# Surrogate-model predictions for known or invented materials

* ZnBa₂O₃ [Pnma], (100)-oriented surface, from the bulk band edges: ML-HSE06 hybrid DFT IP 4.72 eV
* SnBaSiO₅ [Cmc2₁], (010)-oriented surface, from the bulk band edges: ML-HSE06 hybrid DFT IP 7.37 eV
* K2TiPoS2 [Cmcm], (130) surface, from the bulk band edges: ML-r2SCAN+rVV10 IP 4.08 eV
* CsErAl3AsS5 [P3m1], (11-20) surface, from the bulk band edges: ML-r2SCAN+rVV10 (remark: 4f levels left out) IP 5.48 eV
* CeTeBr [Pnma], (011)-oriented surface, from the bulk band edges: ML-r2SCAN+rVV10 IP 5.32 eV
* V₃Sr₂O₉ [Cc], (010)-oriented surface, from the bulk band edges: ML-r2SCAN+U IP 5.66 eV
* Li2InGaTe4 [I-42m], (001) surface, from the bulk band edges: ML-r2SCAN+rVV10 IP 4.64 eV
* PtK₈O₆ [R3̄], (32̄1̄2)-oriented surface, from the bulk band edges: ML-HSE06 hybrid DFT IP 2.61 eV
* ScBa₄S₂O₁₁F [P1̄], (011)-oriented surface, from the bulk band edges: ML-r2SCAN meta-GGA IP 5.31 eV
* Be₄₉C₁₇N₁₀ [Cm], (201̄)-oriented surface, from the bulk band edges: ML-r2SCAN meta-GGA IP 3.64 eV
* WPdO₄ [Pnna], (110)-oriented surface, from the bulk band edges: ML-HSE06 hybrid DFT IP 7.49 eV
* K₂P₃ [Pnma], (201)-oriented surface, from the bulk band edges: ML-HSE06 hybrid DFT IP 3.24 eV
* SnCaSr [Pnma], (001)-oriented surface, from the bulk band edges: ML-HSE06 hybrid DFT IP 2.64 eV
* Al₅KP₄Te₂ [I4̄m2], (001)-oriented surface, from the bulk band edges: ML-HSE06 hybrid DFT IP 2.07 eV
* Pb₂Y₂O₇ [C2/m], (110)-oriented surface, from the bulk band edges: ML-r2SCAN meta-GGA IP 6.74 eV
* zircon-type NbBO₄, (110)-oriented surface, from the bulk band edges: ML-r2SCAN meta-GGA IP 8.44 eV